Machine-learning estimates, not calculations

monoclinic HfO2 (P21/c), single Nb atom replacing Hf next to the W_Hf substitutional defect; surrogate HSE06; association energy for Nb_Hf(+1) + W_Hf(+1) → Nb_Hf–W_Hf(+2) -0.11 eV